Surrogate-model predictions

crystal & method & remark & work of separation per unit area [J m⁻²] \\
\hline
Fm-3m Rh(100) on P63/mmc Ru2B3(10-12) & surrogate r²SCAN+rVV10 & - & 4.89 \\
Pt (100) [Fm3̄m] with a PrH₂ (111) [Fm3̄m] overlayer & surrogate r²SCAN+rVV10 & - & 3.81 \\
ScTaO₄ (010) [P2/c] with a Ta₂Si (101) [I4/mcm] overlayer & surrogate r²SCAN+rVV10 & this method failed a lab check: work of separation & 1.4 \\
Fm-3m MgS(100) on Ima2 Sr2In2O5(100) & surrogate r²SCAN+rVV10 & - & 1.53 \\
LaCu₂ (101̄0) [P6/mmm] with a WC (112̄0) [P6̄m2] overlayer & surrogate r²SCAN+rVV10 & - & 3.4 \\
R-3m Bi(01-12) on P63/mmc Ti(0001) & surrogate r²SCAN+rVV10 & - & 2.73 \\
FeSi (100) [P2₁3] with a ZrN (100) [Fm3̄m] overlayer & surrogate r²SCAN+rVV10 & this method failed a lab check: work of separation & 3.82 \\
ScAl₃ (110) [Pm3̄m] with a CoAl (100) [Pm3̄m] overlayer & surrogate r²SCAN+rVV10 & - & 5.44 \\
Fd-3m Ti2C(100) on P-42m AgIn5Se8(001) & surrogate r²SCAN+rVV10 & this method failed a lab check: work of separation & 2.35 \\
InI (001) [Cmcm] with a Co₂AlSi₂ (112̄0) [P3̄m1] overlayer & surrogate r²SCAN+rVV10 & this method failed a lab check: work of separation & 0.81 \\
P63/mmc Ti2GaN(0001) on I-4 BAsO4(100) & surrogate r²SCAN+rVV10 & this method failed a lab check: work of separation & 3.98 \\
P63/mmc Re(10-10) on Pm-3m Fe4N(111) & surrogate r²SCAN+rVV10 & - & 5.59 \\
SrTiO₃ (100) [Pm3̄m] with an Ar (100) [Fm3̄m] overlayer & surrogate r²SCAN+rVV10 & - & 0.18 \\
Ca (100) [Fm3̄m] with a MoP (101̄1) [P6̄m2] overlayer & surrogate r²SCAN+rVV10 & - & 2.18 \\
Cmcm HfGe2(010) on Fm-3m ThP(100) & surrogate r²SCAN+rVV10 & - & 1.74 \\
SrF₂ (111) [Fm3̄m] with a SrMg₂Sb₂ (0001) [P3̄m1] overlayer & surrogate r²SCAN+rVV10 & - & 0.61 \\
Fe₃Al (100) [Fm3̄m] with an Ag (111) [Fm3̄m] overlayer & surrogate r²SCAN+rVV10 & - & 2.53 \\
Ibam Ti6Ge5(010) on Pm-3m TbMg(100) & surrogate r²SCAN+rVV10 & - & 2.65 \\
HfO₂ (111) [Fm3̄m] with a VB (010) [Cmcm] overlayer & surrogate r²SCAN+rVV10 & this method failed a lab check: work of separation & 2.4 \\
PbBr₂ (001) [Pnma] with a MoO₂ (101̄) [P2₁/c] overlayer & surrogate r²SCAN+rVV10 & this method failed a lab check: work of separation & 0.34 \\
Fd-3m PrMg2(100) on Pm-3m Ti3AlN(100) & surrogate r²SCAN+rVV10 & - & 2.13 \\
NaCl (110) [Fm3̄m] with a W (110) [Im3̄m] overlayer & surrogate r²SCAN+rVV10 & this method failed a lab check: work of separation & 0.58 \\
MgPdF₆ (011̄2) [R3̄] with a ZnSiN₂ (010) [Pna2₁] overlayer & surrogate r²SCAN+rVV10 & - & 1.66 \\
KNdTe₂ (101̄4) [R3̄m] with a LuPd (110) [Pm3̄m] overlayer & surrogate r²SCAN+rVV10 & this method failed a lab check: work of separation & 1.05 \\